Estimates, from a fitted model

For each compound: ML-estimated band-gap energy [eV]; ML-estimated melting temperature T_m [K]; ML-estimated heat conductivity [W/(cm K)]
LaNaC4O8 | 4.12 950 0.021
NaSbW0.3Mo0.7O5 (P2_1/c, #14) | 3.23 950 0.014
Ca7H10C2O16 | 6.35 1100 0.020
Ca0.97Zn0.03Bi2O6 | 2.39 1400 0.050
RbSiAsS5 | 2.63 820 0.011
Hg6CdAs2Se8Br4 | 2.07 740 0.0036
PrAsSe4 | 1.41 1100 0.012
Ga1.65Cu0.18S2.82 | 2.60 1300 0.030
Li2Mn3Se4O12 | 4.22 1000 0.018
CdBrCl | 5.03 820 0.013
CeAuSe3 (Pnma, #62) | 0.91 1300 0.008
RbTbS1.92Se0.08 | 3.56 1800 0.022
Ba6Y1.6Ho0.4Ti4O17 | 3.80 2000 0.015
LaSi2H7W | 2.19 1000 0.029
In5Zn4KTe12 | 1.50 1000 0.011
KLaBaS3 | 3.57 1700 0.017
Ag2ZrF2Se0.05S1.95O6 | 3.40 790 0.0080
Ti0.95Si0.05ZrF6.5 | 2.47 1400 0.026
PrCu3Te3 | 0.51 1300 0.010
Rb2PdBr4F2 | 1.59 600 0.0068
Mg3Ti2O5F4 | 4.06 1600 0.043
SrFe2Sb2 | 0.11 1400 0.022
InAg3F6 (P2_1/c, #14) | 3.32 830 0.009
SmNaAs2S6 | 2.04 920 0.008
Mg1.4Zn1.6P2 | 1.66 1500 0.032
Hf0.6Zr3Sn0.4S8 | 1.65 1500 0.032
Dy0.96Ho0.04Cl3 | 6.07 950 0.011
Ba0.5Sr0.5Ag2GeS4 | 1.96 1200 0.0046
VZn2Bi0.5As0.5O6 | 2.65 1300 0.016
PdBr0.2I1.8O6 | 1.54 650 0.019
MoV2Rb3Cl7O6 | 2.10 660 0.009
Cs3Sb1.19Bi0.81Br9 | 2.39 930 0.0025